Estimates, from a fitted model

# ML-estimated bulk modulus [GPa]; ML-estimated Debye temperature [K]; ML-estimated rigidity modulus [gigapascals]; ML-estimated mean atomic volume [Å³ per atom]
cadmium nitride (Cd3N2) = 110, 280, 42, 15.5
ScIr0.95Ni0.05 = 180, 340, 72, 16.4
TeGe2O = 29, 190, 15, 23
MgTe3 = 27, 190, 15, 31
NiMg = 90, 400, 40, 14.4
Er4Mn4Sn7 = 73, 250, 38, 22
Sc4Bi2O9 = 120, 430, 61, 13.5
ordered Li0.5Na1.5MoO3 = 90, 500, 58, 10.8
rhodium mononitride (RhN) = 290, 460, 110, 10.2
HfTa2As2O12 = 80, 370, 49, 14.9
NaGdGe = 48, 270, 32, 25
MnFe2S2O = 73, 310, 30, 16.4
CMo (P-6m2) = 360, 780, 250, 10.2
NiAg7As4ClO14 = 76, 240, 18, 14.1
YbZnSi4N7 = 190, 690, 120, 10.8
EuRuGe3 (I4mm, no. 107) = 80, 260, 43, 19.6
Ba6Na2Re2Co2O17 = 100, 330, 46, 14.0
Ag2TeO2 = 49, 170, 15, 16.7
Ta0.97Nb0.03C0.98 = 340, 600, 220, 11.0
Ba2CaCu2(BiO4)2 = 65, 300, 41, 15.4
EuNiGa3 = 74, 260, 40, 18.4
Sc2N = 120, 560, 67, 15.7
V2P3 = 150, 630, 110, 13.8
Zn2Cr5PO12 = 170, 550, 70, 10.6
ZnBiO2I = 44, 200, 22, 21
K2MnGa2B2F16 = 32, 300, 16, 13.5
SrFePI = 42, 240, 24, 26
BiSc3(BO3)4 = 150, 520, 57, 11.0
Mg0.3Ba0.7S = 48, 260, 26, 28
ScP12W4 = 170, 530, 110, 15.3
CuAs2O6 = 120, 500, 68, 10.1
LiClO3 = 27, 350, 16, 12.7